Neural-network predictions for real and hypothetical materials (not calculations):

[ML-r2SCAN+rVV10] bilayer WNiTe5 (remark: this method failed a lab check): ideal work of separation = 0.356 J m⁻²
[ML-r2SCAN+rVV10] magnesium(0001)/zinc oxide (11−20) interface (remark: this method failed a lab check): work of separation W_sep = 1.63 J m⁻²